Estimated by a model fitted to DFT

Formula	Method	Remark	Work per unit area to separate the interface into two free surfaces [J/m²]
TaN(10-10) (P-6m2) on cubic InP(111)A	ML-estimated r2SCAN+rVV10	this method failed a lab check: work of separation	0.5
monoclinic Hf2Te(001) on hexagonal CaP(10-10)	ML-estimated r2SCAN+rVV10	this method failed a lab check: work of separation	1.7